{"compound": "La3Co4Sn4", "space_group": "Immm", "method": "ML-r²SCAN", "shear modulus μ [GPa]": 36.2}